Calculated results with some random noise added

approximate HSE06 predicts that S migration by the vacancy mechanism in HfO2 (Pca21) (polar orthorhombic, on O's site, paired with a vacancy of O, charge 0) (remark: At the highest saddle the closed shell isn't the lowest electronic state) has a migration barrier (along [1 0 0]) of 3.08 eV. approximate HSE06 gives a pair made of an O self-interstitial and substitutional Ta on the Zr site (O(i)–Ta(Zr)) in baddeleyite (ZrO2) (remark: Ta_Zr–O_i(-2) is lower with its parts further apart) a binding energy (positive if they attract) (Fermi level at the conduction band's bottom) of 0.19 eV. approximate HSE06 gives a pair made of a Ga vacancy and substitutional C on the Ga site (V(Ga)–C(Ga)) in wurtzite GaN (P63mc) a binding energy (positive if they attract) (C_Ga(+1) + v_Ga(-3) → C_Ga–v_Ga(-2)) of 2.19 eV. approximate HSE06 predicts that a pair made of an O vacancy and substitutional Sr on the Hf site (V(O)–Sr(Hf)) in ordered Hf0.5Zr0.5O2 (Pc) (ordered mixed crystal) has a transition level below conduction band (-2/-4) of 0.34 eV. approximate HSE06 gives a pair made of substitutional Si on the As site and substitutional Be on the Ga site (Si(As)–Be(Ga)) in zinc-blende GaAs (F-43m) a transition level above valence band (0/-1) of -0.08 eV. approximate HSE06 gives a pair made of a C vacancy and substitutional Ge on the Si site (V(C)–Ge(Si)) in 4H-SiC (P63mc) a binding energy (positive if they attract) (Ge_Si(0) + v_C(-2) → Ge_Si–v_C(-2)) of 0.86 eV. approximate HSE06 gives a pair made of substitutional Mg on the B site and substitutional Be on the B site (Mg(B)–Be(B)) in h-BN (remark: Be_B–Mg_B(0) has rearranged away from the named sites) a binding energy (positive if they attract) (Be_B(-1) + Mg_B(+1) → Be_B–Mg_B(0)) of 1.06 eV. approximate HSE06 predicts that a pair made of a Fe interstitial and a substitutional Al dopant (Fe(i)–Al(Si)) in diamond cubic Si (Fd-3m) has a binding energy (positive if they attract) (Al_Si(-1) + Fe_i(+1) + h⁺ → Al_Si–Fe_i(+1)) of 0.81 eV. approximate HSE06 gives a pair made of a Cu interstitial and substitutional Zr on the Si site (Cu(i)–Zr(Si)) in low quartz (SiO2) (remark: the host may rearrange around Zr_Si–Cu_i(-1)) a transition level above valence band (+1/-1) of 5.33 eV. approximate HSE06 predicts that a pair made of substitutional Cl on the O site and substitutional Be on the Ga site (Cl(O)–Be(Ga)) in beta-Ga2O3 (C2/m) has a binding energy (positive if they attract) (Be_Ga(0) + Cl_O(+1) → Be_Ga–Cl_O(+1)) of 0.84 eV. approximate HSE06 gives a pair made of substitutional Li on the Zn site and substitutional Al on the Zn site (Li(Zn)–Al(Zn)) in InGaZnO4 (P2/m) (ordered mixed crystal) a binding energy (positive if they attract) (between neutral defects) of 2.95 eV. approximate HSE06 gives Al on C's site next to As on C's site in C (Fd-3m) a binding energy (positive if they attract) (Al_C(-1) + As_C(+1) → Al_C–As_C(0)) of -0.65 eV.